These calculated values have been blurred a little, so none is exact

* diamond-cubic Si, N–vacancy pair moving on the Si sublattice, net charge 0, unpaired electrons: 1: approximate r²SCAN (remark: The program warned of excitonic_instability at the lowest form or on the highest hop, so an electronic state may not be the lowest) 3D migration barrier 2.85 eV
* zinc-blende BAs, diffusion of interstitial Ge, net charge 0: approximate HSE06 3D migration barrier 2.08 eV
* SnO2 (P42/mnm), N migration by the vacancy mechanism, rutile, on O's site, paired with a vacancy of O, charge +1: approximate r²SCAN ΔE$_{m}$ ([0 0 1] direction) 1.65 eV
* wurtzite GaN, diffusion of interstitial Pt, net charge 0: approximate HSE06 energy barrier for migration within the (0 0 1) plane 1.05 eV
* corundum Al$_{2}$O$_{3}$, diffusion of interstitial Mn, singly positive: approximate r²SCAN (remark: At the highest saddle the closed shell isn't the lowest electronic state; If the spin changes on the way, to 4 unpaired electrons, the barrier in r2SCAN could be as low as 2.69 eV; If the spin changes on the way, to 4 unpaired electrons, the barrier in HSE06 could be as low as 2.47 eV; If the spin changes on the way, to 2 unpaired electrons, the barrier in r2SCAN in the smaller cell could be as low as 3.43 eV) energy barrier for migration within the (0 0 1) plane 4.03 eV
* ZnS (F-43m), Ru migration by the interstitial mechanism, zinc-blende, charge 0, unpaired electrons: 2: approximate HSE06 3D migration barrier 0.61 eV
* polar orthorhombic HfO$_{2}$, diffusion of interstitial B, singly negative: approximate r²SCAN ΔE$_{m}$ ([1 0 0] direction) 1.54 eV
* wurtzite AlN, diffusion of interstitial In, singly positive: approximate r²SCAN (remark: r2SCAN's barrier changed by +0.47 eV from the smaller supercell to the larger, so it may not be converged in the cell's size) energy barrier for migration within the (0 0 1) plane 0.54 eV
* GeO2 (P42/mnm), P migration by the interstitial mechanism, rutile, charge +3: approximate r²SCAN 3D migration barrier 2.83 eV
* 4H-SiC, diffusion of interstitial S, doubly positive, unpaired electrons: 2: approximate r²SCAN (remark: The search reached its limit of time before it had tried every likely hop, so a lower path is likelier than usual; In r2SCAN, with 0 unpaired electrons, a form that isn't compact lies up to 1.0 eV below the one that the barrier counts from; In r2SCAN, in the spin of this record, a form with the displaced host atom further from the guest, or the host further rearranged, lies up to 0.4 eV below the lowest compact form; If the spin changes on the way, to 0 unpaired electrons, the barrier in r2SCAN could be as low as 2.37 eV; If the spin changes on the way, to 0 unpaired electrons, the barrier in HSE06 could be as low as 2.30 eV) energy barrier for migration within the (0 0 1) plane 2.24 eV
* LaAlO3 (R-3c), Co migration by the interstitial mechanism, rhombohedral, charge +1: approximate HSE06 (remark: At the highest saddle the closed shell isn't the lowest electronic state; If the spin changes on the way, to 2 unpaired electrons, the barrier in r2SCAN could be as low as 1.99 eV; If the spin changes on the way, to 2 unpaired electrons, the barrier in HSE06 could be as low as 1.74 eV) ΔE$_{m}$ ([1 2 $\bar{1}$] direction) 2.98 eV
* zinc-blende GaSb, Ca–vacancy pair moving on the Ga sublattice, net charge -4: approximate r²SCAN (remark: The guest and the vacancy have formal charges of one sign, so they may repel, and be kept together only by the definition) 3D migration barrier 2.29 eV